Approximate values from a learned model for possibly hypothetical materials (not simulated directly)

| compound | space group | theory | v_l [km s⁻¹] |
|---|---|---|---|
| tetragonal NiIn₂Se₄ | No. 82 | ML-DFT-r2SCAN | 3.23 |
| rhombohedral Ti₆Ni₆B₄P₃Pd₁₈ | No. 160 | ML-DFT-r2SCAN | 5.52 |
| orthorhombic Y₂Zr₇O₂N₈ | No. 65 | ML-DFT-r2SCAN | 7.91 |
| monoclinic KCoPO₄·H₂O | No. 7 | ML-r²SCAN+U | 5.39 |